Estimates for ideal, clean interfaces

{"formula": "P-4m2 Si3Ge(110) [diamond structure (100)]/Fm-3m KF(100)", "xc": "estimated r2SCAN+rVV10", "ideal work of separation [J m⁻²]": 0.4}